Values estimated by a neural network for materials that may not exist (not simulated directly).

At the ML-DFT-r2SCAN level, In6 Sr1 (#125) shows a ħω_p of 4.11 eV. According to ML-DFT-r2SCAN, B6 Co12 Gd1 (#6) has a ħω_p of 2.25 eV. At the ML-DFT-r2SCAN level, Ca2 Ge2 Ni1 (#12) shows a ħω_p of 3.16 eV. According to ML-DFT-r2SCAN, Zr3Sc2Ta3N (P-3m1) has a ħω_p of 3.04 eV. At the ML-DFT-r2SCAN level, NiRh2Pt (P6/mmm) shows a ħω_p of 6.35 eV. According to ML-DFT-r2SCAN, Ag3 Cr2 Fe3 P2 Pt2 (#65) has a ħω_p of 2.74 eV. At the ML-DFT-r2SCAN level, Hf15Ti3Ru2Pt10O5 (Immm) shows a ħω_p of 2.39 eV. At the ML-DFT-r2SCAN level, Ir2 Mg1 Y4 (#123) shows a ħω_p of 3.24 eV. At the ML-DFT-r2SCAN level, Be1 Mg3 Pt29 Sb6 V1 (#123) shows a ħω_p of 2.34 eV. According to ML-DFT-r2SCAN, Ru2 Ti3 (#123) has a ħω_p of 3.56 eV. According to ML-DFT-r2SCAN, Ga3 Ni12 Sn1 (#123) has a ħω_p of 3.10 eV. According to ML-DFT-r2SCAN, Cu2 Pt7 Zn3 (#69) has a ħω_p of 5.41 eV. According to ML-DFT-r2SCAN, Ag1 Au2 Si1 Te4 (#121) has a ħω_p of 2.74 eV. According to ML-DFT-r2SCAN, SrAl5 (P6/mmm) has a ħω_p of 6.39 eV. According to ML-DFT-r2SCAN, Ag10 Cu4 Ga1 Ho1 Mg2 (#115) has a ħω_p of 5.68 eV. According to ML-DFT-r2SCAN, Pt1 Sc1 Zn1 Zr1 (#47) has a ħω_p of 4.12 eV. At the ML-DFT-r2SCAN level, Cu15 Er2 Ge6 Si4 Y3 (#160) shows a ħω_p of 2.63 eV. At the ML-r2SCAN, from the Fermi surface level, Al2Cu6Si3 (Ibam) shows an average plasma frequency of 4.23 eV. According to ML-DFT-r2SCAN, Pd3 Pt4 Ta2 (#12) has a Drude plasma frequency calculated with r2SCAN of 3.43 eV. At the ML-DFT-r2SCAN level, HfNb2Rh (Immm) shows a ħω_p of 5.11 eV. At the ML-DFT-r2SCAN level, Cu1 S1 Sb2 Se3 Ta8 Ti1 (#157) shows a ħω_p of 2.54 eV. According to ML-DFT-r2SCAN, Co15 Cr3 Mg60 Sc2 (#87) has a ħω_p of 2.39 eV. According to ML-DFT-r2SCAN, Ag3 La1 (#139) has a Drude plasma frequency calculated with r2SCAN of 4.07 eV. According to ML-DFT-r2SCAN, Co1 Zn1 Zr6 (#139) has a ħω_p of 2.86 eV.